Estimated by a model fitted to DFT

compound & functional & remark & work of separation [J/m²] \\
\hline
Sr(111)/delafossite-type PtCoO$_{2}$(01$\bar{1}$2) & ML-r2SCAN+rVV10 & this method has passed no lab check, and failed one on pairs that react & 2.35 \\
BaMg$_{2}$As$_{2}$(0001) [P$\bar{3}$m1] with a CaSO$_{4}$(001) [Cmcm] overlayer & ML-r2SCAN+rVV10 & - & 0.45 \\
PtAl(110) [P2$_{1}$3] with a Pt$_{2}$Si(112) [I4/mmm] overlayer & ML-r2SCAN+rVV10 & - & 3.16 \\
CaIr$_{2}$P$_{2}$(0001) [P3$_{2}$21] with a HfTe$_{2}$(0001) [P$\bar{3}$m1] overlayer & ML-r2SCAN+rVV10 & this method failed a lab check: work of separation & 0.92 \\
HfW$_{2}$(111) [Fd$\bar{3}$m] with an Ag(111) [Fm$\bar{3}$m] overlayer & ML-r2SCAN+rVV10 & - & 3.16 \\
Cu$_{3}$NbSe$_{4}$(100) [P$\bar{4}$3m] with a VIr$_{3}$(110) [Pm$\bar{3}$m] overlayer & ML-r2SCAN+rVV10 & this method failed a lab check: work of separation & 2.09 \\
CaSO$_{4}$(100) [Cmcm] with a Ti$_{2}$AlN(10$\bar{1}$0) [P6$_{3}$/mmc] overlayer & ML-r2SCAN+rVV10 & this method failed a lab check: work of separation & 0.46 \\
TlBr(110) [Pm$\bar{3}$m] with a Ru(10$\bar{1}$0) [P6$_{3}$/mmc] overlayer & ML-r2SCAN+rVV10 & this method failed a lab check: work of separation & 1.27 \\
P63/mmc RhTe(10-11) on Fd-3m Si(111) & ML-r2SCAN+rVV10 & this method failed a lab check: work of separation & 2.98 \\
I-42m Zr3GeO8(001) on P2/c ScNbO4(110) & ML-r2SCAN+rVV10 & - & 1.36 \\
BaAgP(10$\bar{1}$0) [P6$_{3}$/mmc] with a LaPt$_{2}$(100) [Fd$\bar{3}$m] overlayer & ML-r2SCAN+rVV10 & this method failed a lab check: work of separation & 1.73 \\
Ag$_{2}$BaSnS$_{4}$(001) [I222] with an YN(100) [Fm$\bar{3}$m] overlayer & ML-r2SCAN+rVV10 & - & 0.74 \\
I4/mmm TiAl3(101) on P63/mmc Zr(10-11) & ML-r2SCAN+rVV10 & - & 3.38 \\
P(010) [Cmce] with a TiW(100) [Fd$\bar{3}$m] [bcc (100)] overlayer & ML-r2SCAN+rVV10 & this method failed a lab check: work of separation & 4.06 \\
Co$_{2}$AlSi$_{2}$(11$\bar{2}$0) [P$\bar{3}$m1] with a LaRh$_{2}$(111) [Fd$\bar{3}$m] overlayer & ML-r2SCAN+rVV10 & - & 2.75 \\
Pm-3m BaMoO3(110) on I4/mcm Ta5Ge3(110) & ML-r2SCAN+rVV10 & - & 2.63 \\
BaAl$_{2}$O$_{4}$(0001) [P6$_{3}$22] with a B$_{6}$O(0001) [R$\bar{3}$m] overlayer & ML-r2SCAN+rVV10 & - & 2.45 \\
P4/mmm FePd(001) on Fm-3m ZrB12(100) & ML-r2SCAN+rVV10 & - & 5.56 \\
P4/mbm V3B2(110) on Pm-3m NiAl(110) & ML-r2SCAN+rVV10 & - & 5.15 \\
RuAl(110)/rhombohedral trifluoride-type AlF$_{3}$(10$\bar{1}$0) & ML-r2SCAN+rVV10 & this method failed a lab check: a work of adhesion's change between two substrates & 0.98 \\
Ir(001)/Ta-ended 211 MAX-type Ta$_{2}$AlC(0001) & ML-r2SCAN+rVV10 & this method has passed no lab check, and failed one on pairs that react & 7.14 \\
Ni$_{3}$N(10$\bar{1}$1) [P6$_{3}$22] with a Nb$_{3}$B$_{4}$(001) [Immm] overlayer & ML-r2SCAN+rVV10 & - & 5.11 \\
Fm-3m LaS(100) on I-4 ZnAl2Te4(100) & ML-r2SCAN+rVV10 & this method failed a lab check: work of separation & 0.76 \\
YAg(111) [Pm$\bar{3}$m] with a Ti$_{2}$O(0001) [P$\bar{3}$m1] overlayer & ML-r2SCAN+rVV10 & - & 3.01 \\
GaAs(100) [F$\bar{4}$3m] with a Mo(110) [Im$\bar{3}$m] overlayer & ML-r2SCAN+rVV10 & this method failed a lab check: work of separation & 3.23 \\
Tl(0001)/Ca-ended orthorhombic perovskite-type CaSnO$_{3}$(010) & ML-r2SCAN+rVV10 & this method failed a lab check: a work of adhesion's change between two substrates & 0.57 \\
Fd-3m ZrMo2(110) on Pnma MoO3(100) & ML-r2SCAN+rVV10 & this method failed a lab check: work of separation & 3.82 \\
Zr(10$\bar{1}$0) [P6$_{3}$/mmc] with a Ti$_{5}$Al$_{2}$C$_{3}$(0001) [R$\bar{3}$m] overlayer & ML-r2SCAN+rVV10 & - & 3.59 \\
MgWO$_{4}$(010) [P2/c] with a SiO$_{2}$(001) [I$\bar{4}$2d] overlayer & ML-r2SCAN+rVV10 & - & 1.78 \\
ZrSe$_{3}$(001) [P2$_{1}$/m] with a TiW(111) [Fd$\bar{3}$m] [bcc (111)] overlayer & ML-r2SCAN+rVV10 & this method failed a lab check: work of separation & 3.3 \\
DyH$_{2}$(111) [Fm$\bar{3}$m] with an In(101) [I4/mmm] overlayer & ML-r2SCAN+rVV10 & - & 1.38 \\
YbIn(111) [Pm$\bar{3}$m] with a CrO$_{2}$(101) [P4$_{2}$/mnm] overlayer & ML-r2SCAN+rVV10 & - & 2.65 \\